# Estimates from a network trained on simulations for possibly hypothetical materials

formula; space group; case; functional; remark; result
Ta₅Nb₃Cr₃W; I4/m; -; ML-DFT (r2SCAN); -; predicted band-gap energy 0.00 eV
Lu₂Sr₅O₈; I4/mmm; -; ML-DFT (r2SCAN); -; formation energy from the elements -3.22 eV per atom
ScPdPtIn; F-43m; (110) surface; ML-DFT (r2SCAN); -; electron work function 4.13 eV
MgSe₂; Pnnm; -; an ML model of a calculation of effective masses (r2SCAN on HSE06+D3's structure, without spin-orbit coupling); -; ⟨mh*⟩ 0.75 m0
TiN(001)–Mg-terminated KMgF₃(001) (cubic perovskite type) interface; -; -; ML-r2SCAN+rVV10 with HSE06 band edges; -; Schottky barrier Φn 2.86 eV
hexagonal BN(0001) on top of cubic Ir(111), coincidence cell 2; -; -; ML-r2SCAN+rVV10; this method failed a lab check; work of separation 0.51 J m-2
Ga₀.₂₅In₀.₇₅As/In₀.₃₁₂₅Al₀.₂₅Ga₀.₄₃₇₅P heterostructure on AlAs₀.₂₅P₀.₇₅(001); -; -; ML-HSE06 + SOC; this method failed a lab check; valence band discontinuity ΔEv (positive if higher in In₀.₇₅Ga₀.₂₅As) 0.95 eV
Fr2RaSrBi2; Pm; -; ML-r2SCAN+rVV10; -; formation energy from the elements -0.84 eV per atom
Pb(111) on Li2O(111) (antifluorite structure); -; -; ML-r2SCAN+rVV10 with HSE06 band edges; -; Schottky barrier Φn 4.98 eV
ZrTi₂C; Cmcm; -; ML-DFT (r2SCAN); -; predicted band-gap energy 0.00 eV
Na₆Ta₃Se₁₄S(31-3) surface; Cm; from the bulk band edges; ML-hybrid DFT (HSE06); -; valence band maximum below the vacuum level 5.27 eV
ML MoSi₂N₄ supported on Nb₂CS₂; -; -; ML-r2SCAN+rVV10 with HSE06 band edges; this method failed a lab check; Schottky barrier Φn 1.90 eV
BaO; Fm-3m; barium vacancy hopping, ion charge: 2, path: the easiest; ML-r2SCAN+U on a learned potential's paths; -; migration energy barrier 1.35 eV
Ca₄Sc₄NiGeO₁₆; Cmmm; -; ML-r2SCAN+U; -; bulk modulus 157 GPa
amorphous Si61Sc15Sr14Ti10 oxynitride with 14% N; -; -; ML-DFT (r2SCAN); a learned potential made the glass; predicted band gap Eg including band-tail states 2.81 eV
crystalline ZrYC₂ gate on a-ZrO₂; -; -; ML-DFT (r2SCAN); "a learned potential made the glass; this method failed a lab check"; Φm,eff 3.58 eV